Estimates for ideal, clean interfaces

hexagonal Co(10-11)/Ir3Si4(100) by ML-r²SCAN+rVV10 -> interface separation energy 3.8 J m⁻²
Pm-3m SrTl(110) on P63/mmc La(0001) by ML-r²SCAN+rVV10 -> interface separation energy 1.5 J m⁻²
TiH2(101)/Ru5Si3(010) by ML-r²SCAN+rVV10 -> interface separation energy 3.1 J m⁻²
R-3m CaCN2(11-20) on P-3m1 HfSe2(0001) by ML-r²SCAN+rVV10 -> interface separation energy 0.4 J m⁻²
NbSi2(10-10)/TaIr3(100) by ML-r²SCAN+rVV10 -> interface separation energy 5 J m⁻²
CuAu(101) on top of Sr-terminated orthorhombic perovskite-type SrSnO3(010) by ML-r²SCAN+rVV10 (remark: this method failed a lab check: a work of adhesion's change between two substrates) -> work of interfacial separation per unit area 0.8 J m⁻²
triclinic HfZrO4(001) [baddeleyite (001)]/TiS3(001) by ML-r²SCAN+rVV10 -> interface separation energy 0.3 J m⁻²
P6222 CrSi2(10-10) on Fm-3m MgO(100) by ML-r²SCAN+rVV10 -> interface separation energy 1 J m⁻²
Au(110)/Ac2O3(01-11) by ML-r²SCAN+rVV10 (remark: this method failed a lab check: work of separation) -> interface separation energy 1.4 J m⁻²
NdHg(100)/Li2Te(111) by ML-r²SCAN+rVV10 (remark: this method failed a lab check: work of separation) -> interface separation energy 0.9 J m⁻²
NdSb(100)/trigonal SiO2(01-11) by ML-r²SCAN+rVV10 (remark: this method failed a lab check: work of separation) -> interface separation energy 1.4 J m⁻²
Ni(100)/NdZn(110) by ML-r²SCAN+rVV10 -> interface separation energy 3.4 J m⁻²